Estimated by a model fitted to DFT

Q: What does surrogate r2SCAN+rVV10 give for Pm-3m HoTl(100) on Fm-3m BaO(100) (remark: this method failed a lab check: work of separation)?
A: The work of separation is 1.79 J/m².

Task: estimate the surrogate r2SCAN+rVV10 result for fcc Al(100)/orthorhombic Fe₃Al₂Si₄(001).
Answer: work of separation 2.95 J/m²

Q: What does surrogate r2SCAN+rVV10 give for P4/mbm Nb3Si2(100) on Fm-3m RbBr(110) (remark: this method failed a lab check: work of separation)?
A: The work of separation is 0.88 J/m².

Task: estimate the surrogate r2SCAN+rVV10 result for cubic TiIr₃(111)/fcc Pd(111).
Answer: work of separation 4.97 J/m²

Task: estimate the surrogate r2SCAN+rVV10 result for R-3c LaCuO3(01-12) on Pm-3m VRh3(100).
Answer: work of separation 5.27 J/m²

Q: What does surrogate r2SCAN+rVV10 give for tetragonal Ta₂Ni(110)/zircon-type ZrSiO₄(110) (remark: this method failed a lab check: work of separation)?
A: The work of separation is 2.08 J/m².

Q: What does surrogate r2SCAN+rVV10 give for Pm-3m LaZn(111) on P21/c ZrO2(110) (remark: this method failed a lab check: work of separation)?
A: The work of separation is 1.55 J/m².

Task: estimate the surrogate r2SCAN+rVV10 result for I4/mmm Gd2BiO2(101) on P-6m2 MoP(10-10).
Answer: work of separation 1.31 J/m²

Task: estimate the surrogate r2SCAN+rVV10 result for δ-Ni₂Si(100)/tetragonal CuGaS₂(110) (remark: this method failed a lab check: work of separation).
Answer: work of separation 1.61 J/m²

Q: What does surrogate r2SCAN+rVV10 give for Pm-3m TmIn3(111) on P6/mmm NbB2(10-11)?
A: The work of separation is 2.11 J/m².

Task: estimate the surrogate r2SCAN+rVV10 result for rutile IrO₂(100)/hexagonal BeO(11-20) (remark: this method failed a lab check: work of separation).
Answer: work of separation 0.38 J/m²

Task: estimate the surrogate r2SCAN+rVV10 result for the MoSi-terminated Mo₃Si(001)/Au(001) interface (remark: this method has passed no lab check, and failed one on pairs that react).
Answer: work of separation 2.93 J/m²

Task: estimate the surrogate r2SCAN+rVV10 result for cubic Rb₂SnCl₆(111)/rhombohedral RbDyO₂(0001).
Answer: work of separation 0.31 J/m²

Task: estimate the surrogate r2SCAN+rVV10 result for orthorhombic PdSi(011)/WC-type MoP(10-11).
Answer: work of separation 2.8 J/m²

Task: estimate the surrogate r2SCAN+rVV10 result for MAX-phase Zr₂InN(0001)/trigonal Sb₂Te(0001).
Answer: work of separation 2.13 J/m²

Q: What does surrogate r2SCAN+rVV10 give for β-W(100)/cubic Co₂MnGa(100)?
A: The work of separation is 5.61 J/m².

Q: What does surrogate r2SCAN+rVV10 give for fcc Al(100)/orthorhombic ScSi(111)?
A: The work of separation is 1.91 J/m².

Task: estimate the surrogate r2SCAN+rVV10 result for cubic K₂Pt(111)/monoclinic ZrSe₃(001).
Answer: work of separation 0.4 J/m²

Q: What does surrogate r2SCAN+rVV10 give for rhombohedral HgIn(11-20)/rhombohedral Cs₂O(0001) (remark: this method failed a lab check: work of separation)?
A: The work of separation is 0.46 J/m².

Q: What does surrogate r2SCAN+rVV10 give for orthorhombic Al₂TiO₅(010)/rhombohedral CsGeI₃(11-20)?
A: The work of separation is 0.46 J/m².

Task: estimate the surrogate r2SCAN+rVV10 result for I4/m Ti5Se4(100) on Pm-3m TbMg(111).
Answer: work of separation 1.71 J/m²

Task: estimate the surrogate r2SCAN+rVV10 result for rhombohedral Sb₂Te₃(0001)/hexagonal CdSe(10-10).
Answer: work of separation 0.34 J/m²

Q: What does surrogate r2SCAN+rVV10 give for FeB-type ZrGe(010)/AlB2-type ThNi₂(0001)?
A: The work of separation is 3.83 J/m².

Task: estimate the surrogate r2SCAN+rVV10 result for cubic K₂Pt(110)/cubic CuI(110).
Answer: work of separation 0.67 J/m²

Q: What does surrogate r2SCAN+rVV10 give for bcc Nb(110)/perovskite PrScO₃(100) (remark: this method failed a lab check: work of separation)?
A: The work of separation is 2.1 J/m².

Q: What does surrogate r2SCAN+rVV10 give for tetragonal BaZrN₂(001)/tetragonal LaOCl(001)?
A: The work of separation is 0.47 J/m².

Task: estimate the surrogate r2SCAN+rVV10 result for hexagonal PdTe(10-10)/hexagonal TaS₂(0001).
Answer: work of separation 0.37 J/m²

Task: estimate the surrogate r2SCAN+rVV10 result for orthorhombic NiSi(001)/rhombohedral LaAlO₃(10-14) (remark: this method failed a lab check: work of separation).
Answer: work of separation 1.58 J/m²

Task: estimate the surrogate r2SCAN+rVV10 result for trigonal Ag₂F(10-10)/orthorhombic SrCO₃(001) (remark: this method failed a lab check: work of separation).
Answer: work of separation 0.97 J/m²

Task: estimate the surrogate r2SCAN+rVV10 result for Pnnm NiSb2(010) on Pm-3n Nb3Au(110).
Answer: work of separation 2.9 J/m²

Task: estimate the surrogate r2SCAN+rVV10 result for cubic LaPt₂(110)/monoclinic ZrSe₃(001) (remark: this method failed a lab check: work of separation).
Answer: work of separation 1.6 J/m²

Task: estimate the surrogate r2SCAN+rVV10 result for cubic LaRu₂(100)/fcc Al(100).
Answer: work of separation 3.68 J/m²